Surrogate-model predictions for materials that may not exist

| Formula | Symmetry | Functional | Result |
|---|---|---|---|
| Fe6 Ga4 Mo1 O18 | P4̄n2, #118 | ML-DFT-r2SCAN | electronic permittivity 5.5 |
| Li5 N4 Re1 | Pmmn, #59 | ML-r2SCANh | electronic permittivity 4.1 |
| TlAs2O6 | P-31m | ML-DFT-HSE06 | electronic permittivity 3.9 |
| AlHfVO6 | P2/c | ML-DFT-HSE06 | electronic permittivity 5.2 |
| Co1 O4 Y1 Zn1 | Imma, #74 | ML-DFT-r2SCAN | electronic permittivity 5.3 |
| As1 La1 Se1 Sr1 | R3m, #160 | ML-r2SCAN and r2SCAN+rVV10 | electronic permittivity 7.8 |
| Mg2 P2 Zn1 | P2₁/m, #11 | ML-DFT-r2SCAN | electronic permittivity 9 |
| Cs2 O4 Rb1 Ta1 | Pnma, #62 | ML-DFT-HSE06 | electronic permittivity 2.7 |
| thortveitite-type Co₂P₂O₇ | - | ML-DFT-r2SCAN | electronic permittivity by r2SCAN 3.4 |
| Hg3GeBr2 | Cmce | ML-DFT-r2SCAN | electronic permittivity 7.2 |
| ordered NaCd₂InTe₃.₅Se₀.₅ | I4̄2m, #121 | ML-DFT-r2SCAN | electronic permittivity by r2SCAN 6.5 |
| Lu2 Mg1 O4 | Cmcm, #63 | ML-DFT-HSE06 | electronic permittivity 3.7 |
| ordered DyOI₀.₅Br₀.₅ | P4mm, #99 | ML-DFT-r2SCAN | electronic permittivity by r2SCAN 4.3 |
| SrCu2GeSeS3 | P1 | ML-DFT-HSE06 | electronic permittivity 5.9 |
| As1 Ni1 O5 Tc1 | P1̄, #2 | ML-r2SCAN+U and HSE06 | electronic permittivity 5.0 |
| Cr1 Mn2 O7 Si1 | Cm, #8 | ML-DFT-HSE06 | electronic permittivity 4.5 |
| Ba2 F1 Nb1 O9 P2 | P2₁, #4 | ML-DFT-HSE06 | electronic permittivity 2.8 |
| Nd4Ho3Bi9O24 | I4/mcm | ML-DFT-r2SCAN | electronic permittivity 5.4 |
| NaLi2In3Se3S3 | I212121 | ML-DFT-r2SCAN | electronic permittivity 5.0 |
| Mg1 Mo2 N6 W1 | R3m, #160 | ML-DFT-r2SCAN | electronic permittivity 14 |
| C₁₁H₁₅BO₃ | P1̄, #2 | ML-DFT-r2SCAN | electronic permittivity 2.7 |
| B2 O5 Sr2 | P2₁2₁2₁, #19 | ML-DFT-HSE06 | electronic permittivity 2.6 |
| SnGeSb8S16 | R-3m | ML-r2SCAN+U and PBEsol+U | electronic permittivity 12 |
| C₆H₄N₂O₂S | Pc, #7 | ML-DFT-HSE06 | electronic permittivity 3.1 |
| ZnGaF5·2H2O | Imma | ML-DFT-HSE06 | electronic permittivity 2.1 |
| Ag1 La4 O2 Pb2 S8 Y1 | P1̄, #2 | ML-r2SCANh | electronic permittivity 6.7 |
| BaSrTi2O6 | P1 | ML-DFT-r2SCAN | electronic permittivity by r2SCAN 5.2 |
| RbLuMo2O8 | Pbcn | ML-DFT-r2SCAN | electronic permittivity 3.2 |
| Ag3 Br2 F6 Os1 | C2/m, #12 | ML-DFT-HSE06 | electronic permittivity 3.6 |
| Al4ZnHgTe4S4 | Pbca | ML-r2SCAN and r2SCAN+rVV10 | electronic permittivity 6.3 |
| Li2La2Ti3O10 | I4/mmm | ML-DFT-r2SCAN | electronic permittivity 5.0 |
| I3 O8 Rb1 | P4̄, #81 | ML-DFT-HSE06 | electronic permittivity 3.4 |